Neural-network predictions:

crystal  symmetry  case  theory  remark  result
glassy Ga$_{13}$Ge$_{18}$As$_{13}$Se$_{36}$S$_{20}$ (at.%)  -  -  ML-r²SCAN+D3  a learned potential made the glass  energy of formation (E$_{form}$) -0.29 eV/atom
amorphous Ir92Ti8 oxide  -  -  ML-r²SCAN+rVV10  a learned potential made the glass  gravimetric density 8.11 g/cm^3
ZnMnNiO4  R-3  (11-20) surface  ML-r²SCAN+U  -  ionization energy 6.21 eV
cubic KMgF$_3$ (100)/orthorhombic Sr$_2$Ta$_2$O$_7$ (010) heterojunction, fit 2  -  -  ML-r²SCAN+rVV10 with HSE06 band edges  -  valence band step from Sr$_2$Ta$_2$O$_7$ to KMgF$_3$ -1.83 eV
triclinic Cu6 O7(1$\bar{1}$0) surface  P$\bar{1}$, #2  -  an ML model of the study of adsorption in HSE06+D4 (starting from r²SCAN's structures)  -  CO adsorption energy (HSE06+D4) -1.02 eV
LaGaO3/Sr0.5Pb0.5ZrO3 on PbHf0.75Sn0.25O3(001)  -  -  an ML model of a dielectric-dependent hybrid+SOC  this method failed a lab check  conduction band step from LaGaO$_3$ to Sr$_{0.5}$Pb$_{0.5}$ZrO$_3$ -0.09 eV
hexagonal Pd1 Rh1 Sn1  P6$_3$/mmc, #194  -  ML-r²SCAN  -  plasma frequency ω$_p$ 4.73 eV
K2InAlGa4  Cc  -  ML-r²SCAN+rVV10  -  shear modulus 28.1 GPa
amorphous Si47Al40B13 oxide  -  -  ML-r²SCAN  a learned potential made the glass  total dielectric constant (electronic + ionic) 5.05
orthorhombic Be3 Cd9 Se2 Te11 Zn1  Pmc2$_1$, #26  T/K = 300  ML-r²SCAN+rVV10  -  lattice thermal conductivity without isotope scattering 3.00 W m-1 K-1
ZnInAlS4  Imma  -  ML-r²SCAN+rVV10  -  m$_h$* 0.85 m_e
monoclinic K2 Te6 Y2 Zr1  C2/m, #12  -  ML-r²SCAN+rVV10  -  m$_h$* 0.41 m_e
orthorhombic Nb1 O8 Sr4 V1  Cmmm, #65  -  ML-HSE06  -  estimated VBM–CBM gap 2.39 eV
hexagonal Ge2 In4 Y3  P$\bar{6}$, #174  -  ML-r²SCAN  -  shear modulus 38.1 GPa
Sm/AlGaAs$_2$ (001) stack  -  -  ML-r²SCAN  -  interfacial energy -3.07 J/m2
InAs0.5P0.5/Cd0.125Mg0.875Se on InAs(001)  -  -  ML-HSE06+SOC  this method failed a lab check  conduction band step from InAs$_{0.5}$P$_{0.5}$ to Cd$_{0.125}$Mg$_{0.875}$Se 0.96 eV
trigonal I13 K2 Mn3 Rb4  P3m1, #156  -  ML-r²SCAN+U  -  E$_f$ -1.26 eV/atom
glassy Zr$_{57}$Sb$_{21}$Se$_{22}$ (at.%)  -  -  ML-r²SCAN+rVV10  a learned potential made the glass  gravimetric density 6.44 g/cm^3
glassy Hf$_9$Te$_{10}$Se$_{81}$ (at.%)  -  -  ML-r²SCAN+rVV10  a learned potential made the glass  modulus of elasticity 16.0 GPa
rhombohedral Cr1 Na1 S1 Te1  R3m, #160  -  ML-r²SCAN  -  m$_h$* 1.06 m_e
monoclinic Be4 S5 Zn1  P2$_1$, #4  Ag$_{Zn}$  an ML model of the study of a defect (r²SCAN, against HSE06's band edges)  further charges may be stable  defect formation energy E$_f$ (E$_F$ at midgap, most favorable chemical potentials) 0.10 eV
monoclinic Au2 Bi8 Rh1(10$\bar{1}$) surface  C2/m, #12  -  ML-r²SCAN+rVV10  -  work function 4.08 eV
monoclinic ordered In0.25Ga0.75N  Cm, no. 8  Dy incorporated on the In sublattice  an ML model of the study of a defect (r²SCAN, against HSE06's band edges)  further charges may be stable  defect formation energy E$_f$ (E$_F$ at midgap, most favorable chemical potentials) 1.24 eV
hexagonal Au2 Ba3 Cu3  P$\bar{6}$2m, #189  -  ML-r²SCAN  -  plasma frequency ω$_p$ 3.18 eV